Neither calculated nor measured, every value below is a machine-learned model's estimate of what the named method would find. Some random noise has been added.

Evaluating the binding energy of the complex (positive means attraction) for neutral pair from neutral constituents for the arsenic-carbon pair (As<sub>Sr</sub>–C<sub>Ti</sub>) in antiferrodistortive strontium titanate with surrogate HSE06 gives 1.77 eV.
If surrogate r2SCAN+rVV10 is used for an overlayer of Cu(111) on Zr-terminated ZrB2(0001) with C at an areal density of 8.2 nm^-2 at the buried interface (remark: this method has passed no lab check, and failed one on pairs that react), the resulting relaxed work of separation (impurity left on the energetically preferred surface) is 4.1 J/m^2.
In the surrogate HSE06 description of the Sc-Ag pair (Sc<sub>i</sub>–Ag<sub>i</sub>) in zincblende Si<sub>0.5</sub>Ge<sub>0.5</sub> (F-43m, alloy in an ordered configuration), the binding energy (positive if they attract) (between neutral defects) is 0.8 eV.
Based on surrogate r²SCAN, the best-site segregation energy (interface minus semiconductor interior) for a single Sc interstitial at the interface of Si(111) with an overlayer of Ca (remark: an idealized interface) is estimated at -1.8 eV.
What does surrogate HSE06 give for the binding energy E_b (neutral defects, energy released on pairing) of an iron–boron defect pair (Fe_Ge–B_i) in zinc-blende SiGe (chemically ordered alloy)? 2.6 eV.
For a layer of Cu(001) on a substrate of MoSi2(001) with 9.8e14 atoms/cm² of C sandwiched between them (remark: this method has passed no lab check, and failed one on pairs that react), surrogate r2SCAN+rVV10 gives the work of separation as 2.1 J/m^2.
Entry for a nearest-neighbor Zn_{i}–Cl_{P} pair in zinc-blende indium(III) phosphide: surrogate HSE06 binding energy (positive if they attract) (between neutral defects) = 0.7 eV.
We report the surrogate HSE06 pairing energy (neutral pair from neutral constituents, positive if bound) for a Na substitutional on Hf next to a Li interstitial in ferroelectric orthorhombic hafnium oxide as 6.03 eV.
With the surrogate r2SCAN+rVV10 functional, the relaxed work of separation for Ag(111) on baddeleyite-structured ZrO2(-111) with Cl impurities at 7.5e14 cm⁻² between them (remark: this method failed a lab check: a work of adhesion's change between two substrates) works out to 0.6 J/m^2.
Applied to the (Cu_Si–As_Si) defect complex in zinc-blende SiGe (No. 216, an ordered alloy), surrogate HSE06 gives the pairing energy for neutral defects (isolated defects minus complex) as 1.37 eV.
For reference, the surrogate r²SCAN relaxed work of adhesion for a film of NiAl(110) on MgF2(110) with 0.71 ML of C at the interface (remark: not checked against measurements) is 0.6 J/m^2.
